Output of a DFT surrogate for known or invented materials

## CsTmZnTe3 (Cmcm), Zn on Cs's site
ML-HSE06 results
remark: further charges may be stable; 4f levels left out
trap level Et − Ev (0/1+): 0.81 eV

## C9H17NO3 (P-1), carbon vacancy (V_C)
ML-HSE06 results
remark: further charges may be stable
trap level Et − Ev (0/1+): 0.65 eV

## KInO2 (R-3m), interstitial O
ML-HSE06 results
remark: further charges may be stable
trap level Et − Ev (0/1+): 0.88 eV

## Bi2O3 (Pccn), N on O's site
ML-HSE06 results
remark: further charges may be stable
trap level Et − Ev (0/1+): 0.97 eV

## NbSr2N3 (C2/c), substitutional carbon on the nitrogen site (C_N)
ML-r2SCAN with HSE06 band edges results
remark: further charges may be stable
trap level Et − Ev (0/1+): 0.69 eV

## Cu2Er2O5 (Pna21), substitutional carbon on the oxygen site (C_O)
ML-DD-RSH-CAM results
remark: further charges may be stable; 4f levels left out
trap level Et − Ev (0/1+): 2.53 eV

## MnSi4P5 (P1), P on Si's site
ML-HSE06 results
remark: further charges may be stable
trap level Et − Ev (0/1+): 1.11 eV

## SrLiSe2 (I-42d), strontium antisite on the selenium site (Sr_Se)
ML-r2SCAN with HSE06 band edges results
remark: further charges may be stable
trap level Et − Ev (0/1+): 1.37 eV